Estimates for ideal, clean interfaces

Within surrogate r²SCAN+rVV10, a paraelectric BaAl₂O₄ (0001)/tetragonal GeO₂ (101) junction is found to have a work of separation of 2 J/m².
Within surrogate r²SCAN+rVV10, an orthorhombic ZnGeN₂ (010)/rhombohedral KLaO₂ (10-14) junction is found to have a work of separation of 1.6 J/m².
P213 CoSi(111) on Pm-3m CoGa(111) was studied in surrogate r²SCAN+rVV10, where its work of separation equals 4.1 J/m².
Within surrogate r²SCAN+rVV10, a cubic C (110)/monoclinic V₂O₅ (001) junction is found to have a work of separation of 1.1 J/m².
Within surrogate r²SCAN+rVV10, a CaCu5-type YCo₅ (0001)/cubic LaB₆ (111) junction is found to have a work of separation of 2.9 J/m².
Within surrogate r²SCAN+rVV10, an orthorhombic AgCuS (010)/perovskite PrScO₃ (100) junction is found to have a work of separation of 0.8 J/m².
Within surrogate r²SCAN+rVV10, C2/m BaBiO3(10-1) on P-4m2 CdZnTe2(112) [zincblende (110)] is found to have a work of separation of 0.9 J/m².
Pnma YF3(111) on Immm RbO(011) was studied in surrogate r²SCAN+rVV10, where its work of separation equals 0.7 J/m².
Within surrogate r²SCAN+rVV10, a hexagonal CuS (0001)/AuCu3-type TmIn₃ (110) junction is found to have a work of separation of 2 J/m².
Within surrogate r²SCAN+rVV10, a hexagonal Tc (0001)/cubic CdF₂ (111) junction (remark: this method failed a lab check: work of separation) is found to have a work of separation of 1.2 J/m².
a hexagonal Zr (10-10)/cubic MgAg (111) junction was studied in surrogate r²SCAN+rVV10, where its work of separation equals 2.6 J/m².
Within surrogate r²SCAN+rVV10, a tetragonal Sr₄As₂O (001)/scheelite-type ZrGeO₄ (001) junction is found to have a work of separation of 1 J/m².
Within surrogate r²SCAN+rVV10, MoN (10−11) (δ-MoN structure) covered by Sn (100) (remark: this method has passed no lab check, and failed one on pairs that react) is found to have a work of separation of 1.9 J/m².
Within surrogate r²SCAN+rVV10, a monoclinic TaTe₂ (20-1)/orthorhombic Ru₅Si₃ (010) junction is found to have a work of separation of 1.4 J/m².
a tetragonal YSi₂ (001)/tetragonal FeGa₃ (001) junction was studied in surrogate r²SCAN+rVV10 (remark: this method failed a lab check: work of separation), where its work of separation equals 2.2 J/m².
a monoclinic MoO₂ (010)/cubic SrTe (100) junction was studied in surrogate r²SCAN+rVV10 (remark: this method failed a lab check: work of separation), where its work of separation equals 0.7 J/m².